compound & method & remark & gravimetric density [g/cm3] \\
\hline
a-Pb-Ge-Se-S (25 at.% Ge, 24 at.% Se and 10 at.% S, balance Pb) & ML-r2SCAN+rVV10 & a learned potential made the glass & 6.7 \\
amorphous niobium hafnium tantalum oxide (Hf/(Nb+Hf+Ta) = 0.27, Ta/(Nb+Hf+Ta) = 0.09) & ML-r2SCAN+rVV10 & a learned potential made the glass & 5.7 \\
amorphous aluminum zirconium silicon lithium oxide (Zr/(Al+Zr+Si+Li) = 0.12, Si/(Al+Zr+Si+Li) = 0.08, Li/(Al+Zr+Si+Li) = 0.06) & ML-r2SCAN+rVV10 & a learned potential made the glass & 3.4 \\
a-SiBCaON (27.1 at.% Si, 8.2 at.% B, 7.7 at.% Ca, 22.8 at.% O and 34.2 at.% N) & ML-r2SCAN+rVV10 & a learned potential made the glass & 2.7 \\